ML-r2SCAN gives Zr5Ge3 (I4mm) a σ$_{abs}$/V for a small spherical nanoparticle in water at λ = 700–1350 nm of 5.70 μm²/μm³.

ML-r2SCAN gives Zr$_3$Ga$_5$ (I4/mmm) a σ$_{abs}$/V for a small spherical nanoparticle in water at λ = 700–1350 nm of 4.95 μm²/μm³.

ML-r2SCAN gives Hf$_3$Co$_2$Zn (Cmmm) a σ$_{abs}$/V for a small spherical nanoparticle in water at λ = 700–1350 nm of 5.43 μm²/μm³.

ML-r2SCAN gives Zn$_2$Cu (Pnma) a σ$_{abs}$/V for a small spherical nanoparticle in water at λ = 700–1350 nm of 1.65 μm²/μm³.